ML estimates for materials that may not exist.

We ran ML-r2SCAN on alpha-BeSO4 and found that its high-frequency dielectric constant ε∞ is 2.3.
When CrInB2Se4 [No. 122] is calculated with ML-r²SCANh, the high-frequency dielectric constant ε∞ is 10.
We ran ML-r2SCAN on Ta4Ir5As5 [I-4] and found that its high-frequency dielectric constant ε∞ is 17.
When Hf3Si14Ge7O48 [No. 25] is calculated with ML-r2SCAN, the optical dielectric constant calculated with r2SCAN is 3.0.
We ran ML-r2SCAN on BeCd7Se8 [No. 216] and found that its high-frequency dielectric constant ε∞ is 6.5.
We ran ML-HSE06 on KNaSc2Pb10O24 [No. 1] and found that its high-frequency dielectric constant ε∞ is 4.6.
When Ba3CaAg8Ge4S16 [No. 2] is calculated with ML-HSE06, the high-frequency dielectric constant ε∞ is 5.6.
We ran ML-HSE06 on Ba2PuO2(AsO4)2 [C2/m] and found that its high-frequency dielectric constant ε∞ is 3.1.
We ran ML-HSE06, on the structure from r²SCAN on Sc2Sn2O7 [No. 227] and found that its high-frequency dielectric constant (HSE06) is 4.1.
We ran ML-HSE06 on YAgF4 [No. 8] and found that its high-frequency dielectric constant ε∞ is 2.5.
We ran ML-HSE06 on Zn2OSe [R3m] and found that its high-frequency dielectric constant ε∞ is 5.4.
We ran ML-r2SCAN on La4AsO4I [No. 2] and found that its optical dielectric constant calculated with r2SCAN is 5.9.
We ran ML-HSE06, on the structure from r²SCAN on C6H6ClO2PSn [No. 2] and found that its high-frequency dielectric constant (HSE06) is 3.1.
When Y3SbS6 [Cmc21] is calculated with ML-r2SCAN, the high-frequency dielectric constant ε∞ is 7.6.
We ran ML-r2SCAN on RbTiF5 [No. 14] and found that its optical dielectric constant calculated with r2SCAN is 2.3.
When Cs6Tl7PS4Cl14 [No. 38] is calculated with ML-r²SCAN+rVV10 and HSE06, the high-frequency dielectric constant ε∞ is 3.7.
We ran ML-r2SCAN on CuBaSrBiSe [No. 129] and found that its optical dielectric constant calculated with r2SCAN is 11.
We ran ML-r2SCAN on MgTiO3 [No. 167] and found that its high-frequency dielectric constant ε∞ is 5.3.
We ran ML-HSE06 on BaInTaO5 [No. 36] and found that its high-frequency dielectric constant ε∞ is 3.8.
When Sc2Te3 [No. 38] is calculated with ML-PBE0, the high-frequency dielectric constant ε∞ is 10.
When LiHfFeAs [No. 216] is calculated with ML-r²SCAN and r²SCAN+rVV10, the high-frequency dielectric constant ε∞ is 19.
We ran ML-r²SCAN+U and HSE06 on Ca2SO4 [No. 61] and found that its high-frequency dielectric constant ε∞ is 2.9.
When CuNiF5 [No. 15] is calculated with ML-r²SCAN+U and HSE06, the high-frequency dielectric constant ε∞ is 3.6.
We ran ML-HSE06 on Nd6UO12 [No. 74] and found that its high-frequency dielectric constant ε∞ is 3.9.
When CaSbO3F·2H2O [P-1] is calculated with ML-r²SCAN and r²SCAN+rVV10, the high-frequency dielectric constant ε∞ is 2.7.
We ran ML-r2SCAN on ZnSnTeO6 [P42nm] and found that its optical dielectric constant calculated with r2SCAN is 4.3.
When Lu2MgTaNbO9 [No. 15] is calculated with ML-r²SCAN0, the high-frequency dielectric constant ε∞ is 3.9.
When Rb6Mg4U2S9N3 [No. 99] is calculated with ML-HSE06, on the structure from r²SCAN+rVV10, the high-frequency dielectric constant ε∞ is 4.1.
We ran ML-r²SCAN+U and HSE06 on Dy2MoPtO6 [No. 14] and found that its high-frequency dielectric constant ε∞ is 6.0.
When CuCrTiO4 [No. 173] is calculated with ML-HSE06, the high-frequency dielectric constant ε∞ is 5.9.
When As3PSe10 [P-1] is calculated with ML-HSE06, the high-frequency dielectric constant ε∞ is 6.5.
We ran ML-HSE06 on Sr2Sc2Ag2Sn3S12 [No. 146] and found that its high-frequency dielectric constant ε∞ is 6.3.